Surrogate-model predictions

crystal	theory	remark	ideal work of separation [J/m²]
orthorhombic scandium aluminate (001) with a cubic BaNbO3 (110) overlayer	surrogate r2SCAN+rVV10	this method failed a lab check: work of separation	1.87
monoclinic zirconium trisulfide (001) with a hexagonal palladium monotelluride (0001) overlayer	surrogate r2SCAN+rVV10	this method failed a lab check: work of separation	0.63
cubic YZn (100) with a cubic LaPt2 (100) overlayer	surrogate r2SCAN+rVV10	-	2.93
C15 NdPt2 (100) with a monoclinic Pd7Se2 (001) overlayer	surrogate r2SCAN+rVV10	-	3.34